Calculated results with some random noise added

We ran approximate r2SCAN on Ca_B–V_B pair in charge state -4 in BN (zinc-blende) and found that its migration barrier (in all three dimensions) is 3.97 eV. When interstitial vanadium diffusion in hexagonal La$_2$O$_3$ (charge state +5) is calculated with approximate r2SCAN (remark: The lowest form's or the saddle's largest moves, in the smaller cell and then in HSE06, add up to over 0.8 Å, so HSE06's value is less sure), the migration barrier within the (0 0 1) plane is 1.51 eV. When vacancy-assisted Ti on Ga sites (with V_Ga), q = -2 in β-Ga2O3 is calculated with approximate r2SCAN, the migration barrier (along [0 1 0]) is 2.2 eV. When the 0 state of Pd_int in Cu2O (cuprite) is calculated with approximate r2SCAN, the migration barrier (in all three dimensions) is 0.14 eV. We ran approximate HSE06 on N interstitial, q = -1 in wurtzite BeO and found that its migration barrier (in all three dimensions) is 2.09 eV. When interstitially diffusing F in Mo (Im-3m) (bcc) is calculated with approximate r2SCAN, the energy barrier for diffusion (excluding formation) (in all three dimensions) is 0.38 eV. When interstitial O in charge state 0 in YF3 (orthorhombic) is calculated with approximate r2SCAN, the energy barrier for diffusion (excluding formation) (in all three dimensions) is 0.51 eV. We ran approximate r2SCAN on S substituting N and migrating via a N vacancy in rock-salt TiN and found that its activation energy for migration (in all three dimensions) is 3.53 eV. We ran approximate r2SCAN on Na(i)^+1 in Si2N2O (orthorhombic) and found that its rate-limiting migration barrier (along [0 0 1]) is 0.25 eV. When Al(i) with charge +3 in tetragonal ZrO2 is calculated with approximate r2SCAN (remark: 1 of the search's elastic bands or relaxations gave no result, which could hide a lower path; The r2SCAN search in 96 sites also met a path whose top is at only about 2.1 eV), the long-range migration barrier (within the (0 0 1) plane) is 3.37 eV. We ran approximate r2SCAN on Mg in interstitial configuration in charge state +2 in germanium and found that its migration barrier (in all three dimensions) is 0.6 eV. We ran approximate r2SCAN on the interstitial N atom in charge state 0 in SiC (3C, unpaired electrons: 1) and found that its migration barrier (in all three dimensions) is 2.52 eV. When the -2 state of Ge substituting Al and migrating via a Al vacancy in wurtzite AlN is calculated with approximate r2SCAN, the hopping barrier for long-range diffusion (within the (0 0 1) plane) is 2.69 eV. We ran approximate HSE06 on the Zr interstitial in the +1 charge state in Si (diamond-cubic, unpaired electrons: 3) (remark: If the spin changes on the way, to 1 unpaired electrons, the barrier in r2SCAN could be as low as 2.15 eV; If the spin changes on the way, to 1 unpaired electrons, the barrier in HSE06 could be as low as 2.20 eV) and found that its activation energy for migration (in all three dimensions) is 2.61 eV. When Zn_Al bound to a nearest-neighbour Al vacancy in the -4 charge state in AlAs (F-43m) (zinc-blende) is calculated with approximate r2SCAN (remark: The guest and the vacancy have formal charges of one sign, so they may repel, and be kept together only by the definition), the migration barrier (in all three dimensions) is 2.18 eV. We ran approximate r2SCAN on Sb(i) in charge state -1 in Si3N4 (P63/m) (β-phase) and found that its migration barrier (along [0 0 1]) is 0.16 eV. When interstitially diffusing Ag with charge +2 in SnO2 (P42/mnm) (rutile, unpaired electrons: 1) is calculated with approximate HSE06, the diffusion barrier (along [0 0 1]) is 0.71 eV. When K in interstitial configuration carrying total charge +1 in TiO2 (rutile) is calculated with approximate r2SCAN, the rate-limiting migration barrier (along [0 0 1]) is 1.72 eV. When interstitially diffusing Pd, q = +2 in garnet Y3Al5O12 is calculated with approximate HSE06, the migration barrier (in all three dimensions) is 0.3 eV. When Li substituting Cd and migrating via a Cd vacancy in charge state -3 in zinc-blende CdTe is calculated with approximate r2SCAN (remark: The guest and the vacancy have formal charges of one sign, so they may repel, and be kept together only by the definition), the diffusion barrier (in all three dimensions) is 0.86 eV. We ran approximate r2SCAN on Ar interstitial carrying total charge 0 in LaAlO3 (rhombohedral) and found that its long-range migration barrier (in all three dimensions) is 1.18 eV. When S interstitial with charge -2 in rhombohedral LiTaO3 is calculated with approximate HSE06 (remark: In r2SCAN a form with the displaced host atom further from the guest, or the host further rearranged, lies up to 0.3 eV below the lowest compact form; The lowest form's or the saddle's largest moves, in the smaller cell and then in HSE06, add up to over 0.8 Å, so HSE06's value is less sure), the diffusion barrier (along [1 -1 -1]) is 0.4 eV. When interstitially diffusing Al [+3] in HfZrO4 (ordered ferroelectric) is calculated with approximate r2SCAN, the activation energy for migration (along [1 0 0]) is 2.48 eV. We ran approximate HSE06 on Pd_int in the +2 charge state in Y2O3 (Ia-3) (bixbyite, unpaired electrons: 2) (remark: If the spin changes on the way, to 0 unpaired electrons, the barrier in r2SCAN could be as low as 1.27 eV; If the spin changes on the way, to 0 unpaired electrons, the barrier in HSE06 could be as low as 1.28 eV) and found that its hopping barrier for long-range diffusion (in all three dimensions) is 2.47 eV.